Calculated results with some random noise added

bixbyite In2O3, Cu in interstitial configuration [+2], unpaired electrons: 1 by approximate r2SCAN → long-range migration barrier (in all three dimensions) 0.18 eV
WSe2, mobile interstitial S with charge 0, bulk 2H by approximate r2SCAN → migration barrier (within the (0 0 1) plane) 0.86 eV